# Output of a DFT surrogate for possibly hypothetical materials (not first-principles results)

ordered Mg0.75Hg0.25 (R32) by ML-r2SCAN -> intraband plasma frequency 4.84 eV
Ba14Y3Sn8Au8 (C2/m) by ML-r2SCAN -> intraband plasma frequency 1.28 eV
Zr4InNiTe (R-3m) by ML-r2SCAN -> intraband plasma frequency 2.50 eV
Ce3TmAlIn5Si (P4/mmm) by ML-r2SCAN -> intraband plasma frequency 3.38 eV
Y7Ta2Ag4Sn2Ir (P4/mmm) by ML-r2SCAN -> intraband plasma frequency 2.91 eV
Ca2MgPt7P3 (I-4m2) by ML-r2SCAN -> intraband plasma frequency 2.63 eV
Sr2Rh3IrGa4 (P-4m2) by ML-r2SCAN -> intraband plasma frequency 3.54 eV
BaMg2In4Al (R-3m) by ML-r2SCAN -> intraband plasma frequency 5.16 eV
Mg2Sc6Zn3Au7 (P4/mmm) by ML-r2SCAN -> intraband plasma frequency 4.22 eV
MgMn5Fe6Pt28 (I41/amd) by ML-r2SCAN -> intraband plasma frequency 3.37 eV
Y5Mg3Zn10Ga2 (Cm) by ML-r2SCAN -> intraband plasma frequency 3.12 eV
Fe12Si3IrRh2 (Cmcm) by ML-r2SCAN -> intraband plasma frequency 3.82 eV
LiSc2Mg8 (C2/m) by ML-r2SCAN -> intraband plasma frequency 3.52 eV
Mg2TiCoNi9Ge8 (P-3m1) by ML-r2SCAN -> intraband plasma frequency 3.33 eV
Ba2Au3 (Cmcm) by ML-r2SCAN -> intraband plasma frequency 3.23 eV
CdNiGa4Se8 (F-43m) by ML-r2SCAN -> intraband plasma frequency 0.88 eV
Se2PtIn (Pmmn) by ML-r2SCAN -> intraband plasma frequency 3.92 eV
Hf10Ta14TiSn3 (Amm2) by ML-r2SCAN -> intraband plasma frequency 2.76 eV
Sc4AsSiC2 (P-6m2) by ML-r2SCAN -> intraband plasma frequency 4.23 eV
Sr2LaMn3 (P2221) by ML-r2SCAN -> intraband plasma frequency 1.42 eV
ZrGa2Si3Ir5 (Imma) by ML-r2SCAN -> intraband plasma frequency 3.72 eV
Al3Zn7Fe4Rh5 (I4mm) by ML-r2SCAN -> intraband plasma frequency 3.56 eV
Ca4AuGa3 (Pmm2) by ML-r2SCAN -> intraband plasma frequency 3.62 eV
MgAu3 (Pm-3m) by ML-r²SCAN, from the Fermi surface -> average plasma frequency ω_p 8.29 eV